Surrogate-model predictions

## β-gallia [C2/m, No. 12], Ag-on-Ga substitution adjacent to a Zr-on-Ga substitution
surrogate HSE06 hybrid DFT results
pairing energy (neutral pair from neutral constituents, positive means attraction): 3.25 eV

## sapphire (aluminium oxide), Nb-on-Al substitution adjacent to H at an interstitial site
ML-estimated HSE06 hybrid DFT results
pairing energy ((Nb(Al)-H(i))••• from Nb(Al)•• + H(i)•, positive means attraction): -0.68 eV

## gallium(III) nitride, Mg-on-Ga substitution adjacent to an Y-on-Ga substitution
ML-estimated HSE06 hybrid DFT results
pairing energy (neutral pair from neutral constituents, positive means attraction): 0.08 eV

## beta-carborundum, Au-on-C substitution adjacent to H at an interstitial site
estimated HSE06 hybrid DFT results
pairing energy (n-type limit, EF = Ec, positive means attraction): 1.6 eV

## monoclinic HfO2 [P21/c], In on Hf's site next to interstitial Na
estimated HSE06 hybrid DFT results
pairing energy (neutral pair from neutral constituents, positive means attraction): 5.45 eV

## diamond cubic Si [Fd-3m], As on Si's site next to interstitial Na
surrogate HSE06 hybrid DFT results
pairing energy ((As(Si)-Na(i))× from As(Si)• + Na(i)• + 2 e⁻, positive means attraction): 0.09 eV

## aluminium nitride, As-on-N substitution adjacent to a Sn-on-Al substitution
ML-predicted HSE06 hybrid DFT results
pairing energy ((As(N)-Sn(Al))• from As(N)× + Sn(Al)•, positive means attraction): 0.24 eV